Estimates from a network trained on simulations (not calculations)

We ran ML-DFT-r2SCAN on the (100) facet of double perovskite Sr₂InTaO₆ and found that its surface energy is 1.35 J/m².
When Si₁₆.₇Ti₇.₁W₇.₁O₆₉ glass is calculated with ML-r²SCAN+rVV10 (remark: a learned potential made the glass), the formation energy is -2.79 eV/atom.
We ran ML-r²SCAN+rVV10 on Bi and Ba on each other's sites in Ba3Bi4 [Fdd2] (charge: 0) and found that its energy to exchange two nearby atoms is 2.70 eV.
When largely disordered OsPb on amorphous HfO2 is calculated with ML-DFT-r2SCAN (remark: a learned potential made the glass), the unrelaxed work of separation is 0.43 J/m².
We ran ML-r²SCAN+rVV10 on amorphous Ta83H17 at 2.102 g/cm³ (remark: a learned potential made the glass) and found that its formation energy is 0.17 eV/atom.
When TiAu₄Al [R3] is calculated with ML-DFT-r2SCAN, the bulk modulus is 155 GPa.
We ran ML-r²SCAN+rVV10 on the (101̄2) facet of LiPuBi [P6₃/mmc] and found that its work function is 3.34 eV.
We ran ML-HSE06 with spin–orbit coupling on the In₀.₄₃₇₅Ga₀.₅₆₂₅As/ZnSe₀.₉₃₇₅Te₀.₀₆₂₅ heterojunction, (001) orientation, at the in-plane lattice constant of GaAs (remark: this method failed a lab check) and found that its electron barrier from the first layer into the second is 0.48 eV.
When amorphous SiO2/HfO2 with an oxide layer of 75% Ti and 25% Sm is calculated with ML-DFT-r2SCAN (remark: a learned potential made the glass; this method failed a lab check; the HfO2 is largely crystalline), the threshold shift is -0.159 V.
When the InGeTe₃ bilayer is calculated with ML-r²SCAN+rVV10 (remark: this method failed a lab check), the work of separation is 0.264 J/m².
When MgSc₂In₃Au₆ [C222] is calculated with ML-DFT-r2SCAN, the mean linear thermal expansion at 300 K is 17.1 ppm/K.
We ran ML-DFT-r2SCAN on AgAlCr₂O₈ [I4̄m2] and found that its formation energy is -1.81 eV per atom.
We ran ML-r²SCAN with hybrid band edges on amorphous Ga0.9Hf0.1O1.13N0.28 on GaP (remark: a learned potential made the glass; this method failed a lab check) and found that its electron barrier is -0.34 eV.
When Hf₃Zn₃F [Fd3̄m] is calculated with ML-DFT-r2SCAN, the mean linear thermal expansion at 300 K is 11.8 ppm/K.
When a neutral Fe vacancy in MnFe₃Al₄ [P4/mmm] (iron-rich environment) is calculated with ML-DFT-r2SCAN, the formation energy is 0.98 eV.
When a N-for-Te substitution in Zn₂NiTe₂Se₄O₂₁ [C2/c] is calculated with ML-DD-RSH-CAM (remark: further charges may be stable), the transition level above valence band (0/-1) is 3.10 eV.
We ran ML-r²SCAN+rVV10 on Sc₂SbPS₆ [P4₂/nmc] (remark: without LO-TO splitting) and found that its highest zone-center phonon frequency is 495 cm⁻¹.
When the (105) facet of Co₃Al [P4/mmm] is calculated with ML-DFT-r2SCAN, the work function is 4.87 eV.
When Y₄CdIn₃ [P4/mmm] is calculated with ML-DFT-r2SCAN, the formation energy is -0.56 eV per atom.
When In0.875Ga0.125As/MgSe0.75Te0.25 on InP(001) is calculated with ML-HSE06 with spin–orbit coupling (remark: this method failed a lab check), the hole barrier from the first layer into the second is 1.19 eV.
We ran ML-optB86b-vdW on BiInS3 [R-3m] and found that its estimated band gap is 0.83 eV.
We ran ML-DFT-r2SCAN on P/Fe site exchange in Fe₂₄BP₁₁ [P6̄2m] (charge: 0) and found that its energy to exchange two nearby atoms is 2.51 eV.
We ran ML-DFT-r2SCAN on Mn₃SnO [Pmmm] and found that its bulk modulus is 79 GPa.
When Pa-3 CuS2(100) on C2/c Li3TaO4(001) is calculated with ML-r²SCAN+rVV10 (remark: this method failed a lab check), the work of separation is 0.50 J/m².